Estimates, from a fitted model

# ML-estimated enthalpy of formation from the elements [eV/atom]; ML-estimated highest zone-center phonon frequency [cm-1]; ML-estimated bulk modulus [GPa]; ML-estimated thermal conductivity k [W/(cm K)]; ML-estimated volume per atom [Å³]
AgSe is -0.10 201 40.8 0.0235 22.7
Hg₃I₈Cl₆ is -0.39 291 11.4 0.00500 35.5
GaH3 (space group Fd-3m) is 0.18 2577 9.7 0.061 13.03
Sr₃P₂SeO₁₁ is -2.73 1149 78 0.0156 13.68
Cr₂.₉₃Sc₀.₀₇O₄ is -2.37 674 206 0.100 9.84
RhCo₃Zn (space group Pm3̄m) is -0.10 276 181 0.322 12.38
Sc₂Se₁₇ (space group R3̄m) is -0.49 309 21.6 0.0180 26.3
FeTb₂O₂ is -2.47 463 126 0.0308 15.09
Si₅Zr is -0.32 465 115 0.233 17.08
Nd2Te3O12 is -2.02 806 117 0.0309 13.37
Zn₂Cs₄Sb₂S₂O₁₃ is -1.86 1050 31.8 0.0080 18.22
Cd₃V is 0.11 208 77 0.316 19.00
GaNa₃H₆ is -0.18 1690 19.1 0.0227 12.68
Fe₃In₆Na₂SeS₁₂ is -0.80 355 51 0.0143 22.0
Rb₇Ti₂H₁₇Pd is -0.32 1686 17.4 0.0126 16.94
Eu₂Ge₂S₅ is -1.37 374 42.1 0.0151 23.8